Estimated by a model fitted to DFT

α-quartz SiO2, B_Si substitution next to interstitial Fe by ML-estimated HSE06 → binding energy (positive if they attract) (Fermi level at mid-gap) 1.79 eV
rhombohedral LaAlO3 in R-3c, one Hf atom in place of a host Al atom next to the Li_La substitutional defect by ML-predicted HSE06 (remark: shallow levels aren't counted) → position of the +1/0 level above the VBM 0.51 eV